Throughout this document, values are a machine-learned model's estimates of what the named functional would produce, not calculations or measurements. Some random noise has been added.

The entry for the Hf2Ga3 (relaxed from COD 1522706)/Si(110) interface with one As atom in place of a host Si atom (remark: an idealized interface) records the ML-predicted r2SCAN interfacial segregation energy (energy at the preferred interface site, taking the semiconductor interior as zero) as about -1.4 eV.
For a system consisting of Se at a site normally held by Si at the interface that Si(001) forms with TiAl3 (remark: an idealized interface), the ML-predicted r2SCAN dopant segregation energy (positive if the dopant prefers the semiconductor interior to every interface site) is -2.0 eV.
The segregation energy per atom (most stable interface position minus a position inside the semiconductor) obtained with ML-predicted r2SCAN for P on a host lattice site at the Si(001) face beneath a layer of amorphous Zr0.7La0.3O1.85 (remark: an idealized interface; a learned potential made the glass) is -0.2 eV.
The ML-predicted r2SCAN bulk-to-interface transfer energy (dopant energy at the best interface site minus that in the semiconductor) for a substitutional Sn atom at the SiGe(001) face beneath a layer of NbIr (relaxed from COD 2310164) (remark: an idealized interface) is about 0.3 eV.
Applied to an interface between PtGe and Si(111) containing Bi on a host lattice site (remark: an idealized interface), ML-predicted r2SCAN gives the dopant segregation energy as about -0.7 eV.
In the ML-predicted r2SCAN description of the Zn interstitial located at the Si(001)/Pt2Ge boundary (remark: an idealized interface), the segregation energy per dopant atom is about -2.5 eV.
Next is interstitial W in the interfacial region of Ru2Si (Co2Si type)/Ge(111) (remark: an idealized interface), where ML-predicted r2SCAN puts the segregation energy (best interface site versus semiconductor bulk, negative values favour pile-up) at about -3.8 eV.
Q: What is the ML-predicted r2SCAN interface segregation energy (referenced to the dopant inside the semiconductor, negative if the best interface site attracts it) for the In_Ge substitutional defect at the buried interface of PtIn2 (relaxed from COD 9009697)-covered Ge(001) (remark: an idealized interface)? A: -0.9 eV.
In ML-predicted r2SCAN, the segregation energy per atom (most stable interface position minus a position inside the semiconductor) associated with a single B interstitial located at the Si(111)/Fe3Si (D03) boundary (remark: an idealized interface) is -2.99 eV.
Property: segregation energy; system: one Zr atom in an interstitial position at the interface between K and SiGe(110) (remark: an idealized interface); ML-predicted r2SCAN value: -2.0 eV.
For In on the Si sublattice at the boundary between Si(110) and a film of Lu (remark: an idealized interface), we find the ML-predicted r2SCAN best-site segregation energy (interface minus semiconductor interior) to be -1.01 eV.
We consider an interface between Li (bcc) and Ge(110) containing C at an interstitial site (remark: an idealized interface), for which the ML-predicted r2SCAN dopant segregation energy (positive if the dopant prefers the semiconductor interior to every interface site) is -2.8 eV.
For the Nb_i defect at an interface site in the V5Si3/SiGe(110) stack (remark: an idealized interface), the ML-predicted r2SCAN segregation energy (minimum dopant energy over interface sites minus its energy within the semiconductor) is -3.05 eV.
Next is an interstitial C atom located at the Si(001)/BaSi6 (relaxed from COD 8103027) boundary (remark: an idealized interface), where ML-predicted r2SCAN puts the minimum segregation energy (interface minus semiconductor interior, at the most favourable site) at -2.42 eV.
For the amorphous Y2O3/SiGe(001) heterointerface hosting an interstitial B atom (remark: an idealized interface; a learned potential made the glass), the segregation energy (best interface site versus semiconductor bulk, negative values favour pile-up) at the ML-predicted r2SCAN level of theory is -2.0 eV.
